Rough figures, taken from calculations and perturbed at random

Crystal	Space group	System	Functional	Remark	Result
LiTaO3	-	interstitial H carrying total charge +1, rhombohedral	approximate r2SCAN	-	energy barrier for diffusion (excluding formation) (along [1 -1 -1]) 0.58 eV
Al2O3	R-3c	0 state of interstitial Sn, corundum	approximate r2SCAN	In r2SCAN a form with the displaced host atom further from the guest, or the host further rearranged, lies up to 0.4 eV below the lowest compact form	hopping barrier for long-range diffusion (in all three dimensions) 1.93 eV
GeO2	P42/mnm	Zn in interstitial configuration with charge +2, rutile	approximate r2SCAN	-	activation energy for migration (along [0 0 1]) 0.14 eV
GaAs	F-43m	Sb_int carrying total charge +1, zinc-blende	approximate r2SCAN	-	migration enthalpy (in all three dimensions) 1.31 eV